Throughout this document, values are a machine-learned model's estimates of what the named functional would produce, not calculations or measurements. Some random noise has been added.

Checked the estimated r2SCAN separation energy per unit area (after relaxation, impurity kept on the side that minimizes the energy) for Al(001) deposited over N at a dose of 8.2e14 cm^-2 on corundum-type Al2O3(0001) (remark: not checked against measurements) and got 1.32 J/m².
The segregation energy (energy change on moving the dopant from inside the semiconductor to its most stable interface site) that estimated r2SCAN assigns to a single vanadium interstitial at the Ge(111) face beneath a layer of PtPb4 (remark: an idealized interface) is -1.7 eV.
For a system consisting of the N interstitial trapped by a dopant-vacancy complex of composition Mg4V in germanium, the estimated HSE06 trapping energy (energy released when the neutral cluster binds one more neutral interstitial) is about 4.7 eV.
If estimated r2SCAN is used for AgMg(110) on Si-ended Ti3SiC2(0001) (312 MAX structure) with 1.3e15 atoms/cm² of N between them (remark: not checked against measurements), the resulting film-substrate work of separation (including relaxation, with the impurity remaining on the surface where it is more stable) is 0.9 J/m2.
